# Neural-network predictions for real and hypothetical materials (not calculations)

crystal, symmetry, functional, remark, result
amorphous Zn26S74, -, ML-r²SCAN, a learned potential made the glass, static dielectric constant 8.1
"SrHfO₃/La₀.₅Bi₀.₅AlO₃, pseudomorphic on CaTiO₃(001)", -, an ML model of a dielectric-dependent hybrid with spin–orbit coupling, this method failed a lab check, barrier height for holes going from the first layer to the second layer -0.57 eV
Ti₂Al₂Cu₇, #156, ML-r²SCAN, -, estimated band gap 0.00 eV
Mg5Ga2 on c-BN(110), -, ML-r2SCAN with HSE06 band edges, this method failed a lab check, Schottky barrier Φn 2.36 eV
amorphous In60Zn35Mg5 oxide, -, ML-r²SCAN, a learned potential made the glass, static dielectric constant 14.8
Ba₀.₈Y₀.₂O₁.₁/4H-SiC gate stack, -, ML-r2SCAN with hybrid band edges, a learned potential made the glass; this method failed a lab check, electron barrier height -0.46 eV
"In₀.₃₇₅Al₀.₃₇₅Ga₀.₂₅As/AlAs₀.₈₇₅P₀.₁₂₅, pseudomorphic on InP(110)", -, ML-HSE06 with spin–orbit coupling, this method failed a lab check, barrier height for holes going from the first layer to the second layer 0.26 eV
Cu (111) on a PbF₂ (111) substrate, -, ML-r2SCAN+rVV10 with HSE06 band edges, -, Schottky barrier Φn 2.34 eV